Machine-learning estimates, not calculations

ML-predicted r2SCAN+rVV10 predicts that SrBi₂Ta₂O₉(100) (Cmc2₁) on top of TbN(100) (Fm3̄m) has a work per unit area to separate the interface into two free surfaces of 1.6 J/m^2.
ML-predicted r2SCAN+rVV10 gives InSb(110) (F4̄3m) on top of GeSe(100) (Pnma) a work per unit area to separate the interface into two free surfaces of 0.3 J/m^2.
ML-predicted r2SCAN+rVV10 gives YSi₂(101) (I4₁/amd) on top of ZnSb(001) (Pbca) (remark: this method failed a lab check: work of separation) a work per unit area to separate the interface into two free surfaces of 1.2 J/m^2.
ML-predicted r2SCAN+rVV10 gives HfRu(110) (Pm3̄m) on top of NbGa₃(101) (I4/mmm) a work per unit area to separate the interface into two free surfaces of 3.8 J/m^2.
ML-predicted r2SCAN+rVV10 predicts that Pd₇Se₄(110) (P2₁2₁2) on top of KLaTe₂(101̄4) (R3̄m) (remark: this method failed a lab check: work of separation) has a work per unit area to separate the interface into two free surfaces of 1.1 J/m^2.
ML-predicted r2SCAN+rVV10 predicts that V₂AlC(0001) (P6₃/mmc) on top of La(100) (Fm3̄m) has a work per unit area to separate the interface into two free surfaces of 3 J/m^2.
ML-predicted r2SCAN+rVV10 gives Ba₃P₁₄(010) (P2₁/c) on top of InGaN₂(010) (Pmc2₁) [wurtzite (10-10)] a work per unit area to separate the interface into two free surfaces of 1.1 J/m^2.
ML-predicted r2SCAN+rVV10 gives P-6m2 MoP(10-11) on Fm-3m CaO(100) (remark: this method failed a lab check: work of separation) a work per unit area to separate the interface into two free surfaces of 1.1 J/m^2.
ML-predicted r2SCAN+rVV10 gives Cu₃Al(100) (Pmmn) on top of B₆O(101̄1) (R3̄m) (remark: this method failed a lab check: work of separation) a work per unit area to separate the interface into two free surfaces of 3.1 J/m^2.
ML-predicted r2SCAN+rVV10 predicts that ScAl₃(100) (Pm3̄m) on top of Zr₃Al₃C₅(0001) (P6₃/mmc) has a work per unit area to separate the interface into two free surfaces of 2.3 J/m^2.
ML-predicted r2SCAN+rVV10 predicts that Be(0001) (P6₃/mmc) on top of FeB(210) (Pnma) has a work per unit area to separate the interface into two free surfaces of 3.6 J/m^2.
ML-predicted r2SCAN+rVV10 gives YSi₂(112̄0) (P6/mmm) on top of K₂PtCl₆(111) (Fm3̄m) (remark: this method failed a lab check: work of separation) a work per unit area to separate the interface into two free surfaces of 0.7 J/m^2.
ML-predicted r2SCAN+rVV10 gives Ag(111) (Fm3̄m) on top of WB₂(0001) (P6₃/mmc) a work per unit area to separate the interface into two free surfaces of 3.5 J/m^2.
ML-predicted r2SCAN+rVV10 predicts that Fm-3m SnF3(111) on Imma MgB7(001) has a work per unit area to separate the interface into two free surfaces of 1.7 J/m^2.
ML-predicted r2SCAN+rVV10 predicts that Hf₅Si₃(101̄0) (P6₃/mcm) on top of LaInO₃(100) (Pnma) (remark: this method failed a lab check: work of separation) has a work per unit area to separate the interface into two free surfaces of 3.5 J/m^2.
ML-predicted r2SCAN+rVV10 predicts that MoSi₂(001) (I4/mmm) on top of CaCN₂(112̄0) (R3̄m) (remark: this method failed a lab check: work of separation) has a work per unit area to separate the interface into two free surfaces of 1.1 J/m^2.